Source of all values: a machine-learned model estimating the named method's output, not calculations or measurements. Some random noise has been added.

We report the ML-estimated hybrid DFT (HSE06) binding energy (positive if they attract) (between neutral defects) for substitutional Cu neighboring interstitial Nb in diamond cubic Si (Fd-3m) as 2.26 eV.
Our ML-estimated hybrid DFT (HSE06) estimate of the binding energy (positive if they attract) (between neutral defects) for the N_{i}–H_{As} center in zinc-blende aluminum arsenide (F-43m) is about 3.1 eV.
For the binding energy (positive if they attract) (between neutral defects) for a Ga–B defect pair (Ga_Ge–B_i) in zinc-blende Si0.5Ge0.5 (an ordered alloy), the ML-estimated hybrid DFT (HSE06) value is 1.9 eV.
Q: What is the ML-estimated r²SCAN+rVV10 relaxed film-substrate work of separation for zinc(0001) bonded to tantalum monoboride (111) with 12.3 boron atoms per square nanometre in between (remark: this method has passed no lab check, and failed one on pairs that react)? A: 1.6 J/m^2.
With exchange and correlation described by ML-estimated hybrid DFT (HSE06), the E<sub>b</sub> (energy released on pairing) for neutral pair from neutral constituents for F on O's site next to Pt on In's site in InGaZnO4 (P2/m, an ordered alloy) is -0.11 eV.
For an overlayer of CuAu(101) on 4H-structured silicon carbide (101̄0) with 1.1e15 sulfur atoms per square centimetre at the buried interface (remark: not checked against measurements), ML-estimated DFT (r2SCAN) gives the relaxed film-substrate work of separation as 0.25 J/m^2.
Note that the ML-estimated r²SCAN+rVV10 relaxed work of adhesion for the indium(101)/corundum-structured alumina(0001) boundary decorated with fluorine impurities at 8.9e14 cm⁻² (remark: this method failed a lab check: a work of adhesion's change between two substrates) is about 1.6 J/m^2.
Modelling interstitial sulfur at an interface site in the Ni₃Ge/germanium(001) stack (remark: an idealized interface) with ML-estimated DFT (r2SCAN), one finds that the dopant segregation energy (best interface site relative to the semiconductor interior, negative if the interface is preferred) is -2.46 eV.
The ML-estimated hybrid DFT (HSE06) result for the binding energy (positive if they attract) (between neutral defects) of a vacancy of Ge next to interstitial Hf in diamond-cubic Ge (Fd-3m) is 2.9 eV.
Next is the interface between tin(100) and β-silicon nitride-structured silicon nitride (0001) containing sulfur at an areal density of 10.7 nm^-2 (remark: not checked against measurements), where ML-estimated DFT (r2SCAN) puts the work of separation (relaxed, with the impurity staying on whichever surface gives the lower energy) at about 0.7 J/m^2.
For niobium at the nitrogen position complexed with interstitial platinum (Nb_N–Pt_i) in sinoite (disilicon dinitride oxide), ML-estimated hybrid DFT (HSE06) gives the binding energy of the complex for neutral defects (energy cost of separating the pair) as 2.2 eV.
Density functional theory with ML-estimated DFT (r2SCAN) puts the relaxed interfacial work of separation for an interface holding 8.3 atoms of titanium per square nanometre between nickel(001) and O-terminated PtCoO₂(0001) (remark: not checked against measurements) at 2.73 J/m^2.
